Rough figures, taken from calculations and perturbed at random

ordered ferroelectric Hf0.5Zr0.5O2, K interstitial migration, q = +1 by approximate r2SCAN → [0 0 1] migration barrier 1.62 eV
zinc blende ZnSe, Ca interstitial migration, q = +2 by approximate HSE06 → ΔEm for 3D migration 0.92 eV
WC-type tantalum(III) nitride, migration of the Cu_{Ta}–V_{Ta} pair by approximate r2SCAN (remark: 2 of the search's elastic bands or relaxations gave no result, which could hide a lower path) → migration energy in the (0 0 1) plane 2.63 eV
zinc blende ZnTe, W interstitial migration, q = 0, unpaired electrons: 4 by approximate HSE06 (remark: The search reached its limit of time before it had tried every likely hop, so a lower path is likelier than usual) → ΔEm for 3D migration 0.83 eV
NiSi [Pnma], vanadium migration by the vacancy mechanism, orthorhombic, on Ni's site, paired with a vacancy of Ni by approximate r2SCAN (remark: The search reached its limit of time before it had tried every likely hop, so a lower path is likelier than usual) → [0 1 0] migration barrier 2.17 eV
fcc iridium, migration of the Au_{Ir}–V_{Ir} pair by approximate r2SCAN → ΔEm for 3D migration 2.57 eV
InP [F-43m], Hf migration by the vacancy mechanism, zinc-blende, on In's site, paired with a vacancy of In, charge -2 by approximate r2SCAN → ΔEm for 3D migration 1.96 eV
zinc blende boron monoarsenide, migration of the Fe_{B}–V_{B} pair, q = -3, unpaired electrons: 1 by approximate HSE06 (remark: If the spin changes on the way, to 3 unpaired electrons, the barrier in r2SCAN could be as low as 2.51 eV; In HSE06 the form with 3 unpaired electrons is 0.38 eV lower, and its own barrier is 2.86 eV; In r2SCAN, in the smaller cell, this record's own spin lies at only 2.30 eV at the highest saddle of the path with 3 unpaired electrons) → ΔEm for 3D migration 3.26 eV
SnO2 [P42/mnm], N migration by the vacancy mechanism, rutile, on O's site, paired with a vacancy of O, charge +1 by approximate r2SCAN → [0 0 1] migration barrier 1.94 eV
GaAs [F-43m], Cr migration by the interstitial mechanism, zinc-blende, charge +1, unpaired electrons: 5 by approximate r2SCAN → ΔEm for 3D migration 0.77 eV
Si [Fd-3m], Ni migration by the interstitial mechanism, diamond-cubic, charge 0 by approximate r2SCAN → ΔEm for 3D migration 0.22 eV
C54 titanium disilicide, migration of the Ta_{Ti}–V_{Ti} pair by approximate r2SCAN → ΔEm for 3D migration 4.66 eV
tetragonal tin(II) oxide, Mg interstitial migration, q = +2 by approximate r2SCAN (remark: r2SCAN's barrier changed by +0.50 eV from the smaller supercell to the larger, so it may not be converged in the cell's size) → ΔEm for 3D migration 1.67 eV
zinc blende gallium(III) antimonide, Cr interstitial migration, q = +1, unpaired electrons: 5 by approximate r2SCAN → ΔEm for 3D migration 0.58 eV
θ-aluminum(III) oxide, migration of the Ga_{Al}–V_{Al} pair, q = -3 by approximate r2SCAN → [0 1 0] migration barrier 2.48 eV
zinc blende cadmium(II) telluride, Pt interstitial migration, q = 0 by approximate r2SCAN → ΔEm for 3D migration 0.69 eV
fluorite-type calcium difluoride, Ar interstitial migration, q = 0 by approximate HSE06 → ΔEm for 3D migration 0.85 eV
orthorhombic yttrium(III) fluoride, S interstitial migration, q = -2 by approximate r2SCAN → migration energy in the (1 0 0) plane 1.67 eV
wurtzite aluminium nitride, Cr interstitial migration, q = 0 by approximate r2SCAN (remark: At the highest saddle the closed shell isn't the lowest electronic state; If the spin changes on the way, to 4 unpaired electrons, the barrier in r2SCAN could be as low as 1.31 eV; If the spin changes on the way, to 4 unpaired electrons, the barrier in HSE06 could be as low as 1.23 eV; If the spin changes on the way, to 2 unpaired electrons, the barrier in r2SCAN in the smaller cell could be as low as 1.58 eV) → migration energy in the (0 0 1) plane 2.53 eV
β-gallium sesquioxide, Mg interstitial migration, q = +2 by approximate r2SCAN → [0 1 0] migration barrier 0.23 eV
Cu2O [Pn-3m], Co migration by the interstitial mechanism, cuprite, charge +1, unpaired electrons: 2 by approximate HSE06 (remark: The search reached its limit of time before it had tried every likely hop, so a lower path is likelier than usual) → ΔEm for 3D migration 0.44 eV
rock salt titanium(III) nitride, migration of the Zn_{Ti}–V_{Ti} pair by approximate r2SCAN → ΔEm for 3D migration 3.54 eV
HfO2 [Pca21], Sc migration by the vacancy mechanism, polar orthorhombic, on Hf's site, paired with a vacancy of Hf, charge -5 by approximate HSE06 (remark: The guest and the vacancy have formal charges of one sign, so they may repel, and be kept together only by the definition; The r2SCAN search in 96 sites also met a path whose top is at only about 2.2 eV) → [0 0 1] migration barrier 2.28 eV
rutile germanium(IV) oxide, In interstitial migration, q = +3 by approximate HSE06 (remark: In r2SCAN a form with the displaced host atom further from the guest, or the host further rearranged, lies up to 0.5 eV below the lowest compact form) → [0 0 1] migration barrier 1.02 eV